amorphous Si50La50 oxide
functional: ML-r²SCAN
remark: a learned potential made the glass
predicted gap with tail states: 4.53 eV

Bi2Te3 monolayer on a Co(10-10) electrode
functional: ML-r2SCAN+rVV10 with HSE06 band edges
remark: this method failed a lab check
electron barrier: -0.70 eV

trigonal SnBiAsO6 (P-31c)
functional: ML-r²SCAN
hole mass: 0.61 m_e

tetragonal CdMgAgTlSe4 (P-42c), substitutional In impurity at the Cd site, at the defect's most favorable μ limit
functional: ML-r2SCAN+rVV10 with HSE06 band edges
remark: further charges may be stable
formation energy with Fermi level in mid gap: -0.14 eV

trigonal Ru9Cu10Sc2O7 (P-3m1), Cu/Ru site exchange, charge: 0
functional: ML-r²SCAN
energy to exchange two nearby atoms: 0.49 eV

NaNbO3/Ba0.5Ca0.5Zr0.25Hf0.75O3 on NdGaO3(001)
functional: an ML model of a dielectric-dependent hybrid with spin–orbit coupling
remark: this method failed a lab check
hole barrier from the first layer into the second: 0.15 eV

hexagonal Rh6Pd5BiMg2Hf10 (P-6)
functional: ML-r²SCAN
plasma frequency: 2.34 eV

tetragonal Y2Sr3P4 (I4/mmm)
functional: ML-r²SCAN
formation energy: -1.36 eV/atom